ML estimates for real and hypothetical materials (not calculations)

With ML-r2SCAN+rVV10, we obtain for SrYS$_2$ in C2/m a volume-normalised absorption cross-section of a small spherical particle in water over 700–1350 nm of 28.2 μm²/μm³.

With ML-r2SCAN, we obtain for ZrRhCoO in F-43m a volume-normalised absorption cross-section of a small spherical particle in water over 700–1350 nm of 4.50 μm²/μm³.

With ML-r2SCAN, we obtain for MgBi$_3$Co$_{12}$ in P-4 a volume-normalised absorption cross-section of a small spherical particle in water over 700–1350 nm of 4.05 μm²/μm³.

With ML-r2SCAN, we obtain for Au2AgCu16 in R3m a volume-normalised absorption cross-section of a small spherical particle in water over 700–1350 nm of 2.09 μm²/μm³.

Calculations on Os$_2$VGa in Fm-3m with ML-r2SCAN yield a volume-normalised absorption cross-section of a small spherical particle in water over 700–1350 nm of 1.13 μm²/μm³.

Calculations on SrIrSb in I4$_1$md with ML-r2SCAN+rVV10 yield a volume-normalised absorption cross-section of a small spherical particle in water over 700–1350 nm of 7.20 μm²/μm³.

Calculations on Ca$_2$Rh$_3$As$_4$ in P4mm with ML-r2SCAN yield a volume-normalised absorption cross-section of a small spherical particle in water over 700–1350 nm of 5.88 μm²/μm³.

Calculations on Y$_6$PdCu$_2$ in Immm with ML-r2SCAN yield a volume-normalised absorption cross-section of a small spherical particle in water over 700–1350 nm of 5.42 μm²/μm³.

With ML-r2SCAN, we obtain for MnRuIrAl in F-43m a volume-normalised absorption cross-section of a small spherical particle in water over 700–1350 nm of 4.26 μm²/μm³.

With ML-r2SCAN, we obtain for CaAu$_5$Zn$_6$ in Immm a volume-normalised absorption cross-section of a small spherical particle in water over 700–1350 nm of 2.50 μm²/μm³.

Calculations on Sr$_2$CuAu$_3$Al$_4$ in P-4m2 with ML-r2SCAN yield a volume-normalised absorption cross-section of a small spherical particle in water over 700–1350 nm of 4.60 μm²/μm³.

Calculations on Ca$_2$ZnSi$_2$ in C2/m with ML-r2SCAN yield a volume-normalised absorption cross-section of a small spherical particle in water over 700–1350 nm of 4.46 μm²/μm³.